ML-r2SCAN+rVV10 gives amorphous Si84La16 oxynitride with 63% N (remark: a learned potential made the glass) an E of 152 GPa.
ML-r2SCAN+rVV10 predicts that amorphous silicon-carbon (87 at.% Si and 13 at.% C, mass density 2.130 g cm⁻³) (remark: a learned potential made the glass) has an E of 109 GPa.
ML-r2SCAN+rVV10 gives a-Ga0.72Se0.25Sn0.03 (remark: a learned potential made the glass) an E of 66 GPa.
ML-r2SCAN+rVV10 gives amorphous Ge14Sb40Si46 (remark: a learned potential made the glass) an E of 60 GPa.